About these data: all values are estimated by a machine-learned model of the named method and are neither calculated nor measured. Some random noise has been added.

If estimated r2SCAN+rVV10 is used for an interface holding O at 2/3 monolayer coverage between RuAl(110) and polar orthorhombic hafnia-type HfO2(210) (remark: this method failed a lab check: a work of adhesion's change between two substrates), the resulting separation energy per unit area (after relaxation, impurity kept on the side that minimizes the energy) is 2.0 J/m².
Based on estimated r2SCAN+rVV10, the relaxed separation work for Cu(001) on valentinite-type Sb2O3(100) with 1.3e15 atoms/cm² of S where the two meet (remark: this method failed a lab check: a work of adhesion's change between two substrates) is estimated at 0.32 J/m2.
The estimated r2SCAN prediction for the relaxed film-substrate work of separation of Co(0001)/spinel-type MgGa2O4(001) with Mg at a coverage of 1/4 ML between film and substrate (remark: not checked against measurements) is 1.7 J/m2.
In estimated r2SCAN, the impurity-modified work of separation associated with MnP-type NiGe(111) covered first with B impurities at 6.1e14 cm⁻² and then with Cu(111) (remark: not checked against measurements) is 2.3 J/m2.
Note on Na(110) on SrF2(111) (fluorite structure) with 7.0e14 O atoms per square centimetre where the two meet (remark: not checked against measurements): relaxed work of separation (cost per unit area of detaching the film, with the impurity on the more favourable face) with estimated r2SCAN is 0.71 J/m².
Within the estimated r2SCAN approximation, the separation energy per unit area (after relaxation, impurity kept on the side that minimizes the energy) for Ni(001)/N-ended ε-TaN-type TaN(11-21) with 1.4e15 C atoms per square centimetre between film and substrate (remark: not checked against measurements) takes the value 1.5 J/m2.
Turning to Ru(0001) on OsO2(110) (rutile structure) with 8.3 atoms of F per square nanometre trapped beneath the film (remark: not checked against measurements), the estimated r2SCAN interfacial work of separation (both surfaces relaxed, impurity retained by the one that binds it more strongly) amounts to 1.1 J/m².
